* Li3Sb3Os2Cl26 (Fmm2, #42): ML-r2SCAN+rVV10 mh* 8.1 m_e
* NaGa(SO4)2 (C2/m, #12): ML-r2SCAN+U mh* 2.70 m_e